Task: estimate the ML model of a learned potential result for amorphous Si0.4La0.37Al0.23O1.7.
Answer: ρ_mass 4.11 g/cm³

Task: estimate the ML model of a learned potential result for amorphous germanium tantalum oxynitride (Ge0.76Ta0.24O1.935N0.123).
Answer: ρ_mass 4.31 g/cm³

Task: estimate the ML model of a learned potential result for amorphous gallium scandium yttrium oxynitride (Ga0.63Sc0.29Y0.08O0.782N0.479).
Answer: ρ_mass 4.38 g/cm³

Q: What does an ML model of a learned potential give for amorphous As56V44 oxide?
A: The ρ_mass is 3.69 g/cm³.

Q: What does an ML model of a learned potential give for amorphous Si93Y7 oxide?
A: The ρ_mass is 2.35 g/cm³.

Task: estimate the ML model of a learned potential result for amorphous Si0.45Sc0.29Y0.26O1.72.
Answer: ρ_mass 3.54 g/cm³

Q: What does an ML model of a learned potential give for amorphous S0.55Ga0.27Sb0.18?
A: The ρ_mass is 3.90 g/cm³.

Task: estimate the ML model of a learned potential result for amorphous Ta0.44Al0.27La0.21Si0.08O1.98.
Answer: ρ_mass 5.98 g/cm³

Q: What does an ML model of a learned potential give for amorphous SiTiOx (Si:Ti = 53:47)?
A: The ρ_mass is 2.88 g/cm³.

Q: What does an ML model of a learned potential give for amorphous Te0.32Se0.27Ga0.25Si0.16?
A: The ρ_mass is 4.36 g/cm³.

Task: estimate the ML model of a learned potential result for amorphous Mg59Sb41 oxynitride with 21% N.
Answer: ρ_mass 4.21 g/cm³

Task: estimate the ML model of a learned potential result for amorphous titanium silicon oxynitride (Ti0.65Si0.35O1.357N0.429).
Answer: ρ_mass 3.68 g/cm³